- C4H7ONICl [P-1]: ML-DD-RSH-CAM with spin-orbit coupling predicted band gap 5.32 eV
- tantalum(V) oxide [Pnma]: ML-HSE06 hybrid DFT predicted band gap 4.48 eV
- magnesium silicofluoride [P312]: ML-DD-r2SCANH predicted band gap 11.26 eV
- Sr₂BrCl₃ [Amm2]: ML-HSE06 hybrid DFT predicted band gap 6.19 eV
- CsAgI2 [C2/c]: ML-HSE06 hybrid DFT predicted band gap 3.65 eV
- Cs₂TlYBr₆ [P2₁/c]: ML-HSE06 hybrid DFT predicted band gap 4.62 eV
- RaMg₄O₈ [R3̄m]: ML-HSE06 hybrid DFT predicted band gap 4.11 eV
- Nd₂SnGe₃O₁₁ [C2/c]: ML-HSE06 hybrid DFT (remark: 4f levels left out) predicted band gap 5.01 eV
- CsBiSeS [R3m]: ML-HSE06 hybrid DFT predicted band gap 1.81 eV
- Zr₇O₁₃(TeO₃) [P1]: ML-HSE06 hybrid DFT predicted band gap 4.45 eV
- Y8Sc4S9N3 [P63/mmc]: ML-HSE06 hybrid DFT predicted band gap 0.00 eV
- NiRuPt6 [C2/m]: ML-HSE06 hybrid DFT predicted band gap 0.00 eV
- Cu2NiF5 [Cmcm]: ML-HSE06 hybrid DFT predicted band gap 0.00 eV
- Cu2HfSe4 [C2/m]: ML-HSE06 hybrid DFT predicted band gap 0.00 eV
- Tb3YNiTe [R3m]: ML-HSE06 hybrid DFT (remark: 4f levels left out) predicted band gap 0.00 eV
- LuCl₂H [Cmcm]: ML-HSE06 hybrid DFT predicted band gap 5.18 eV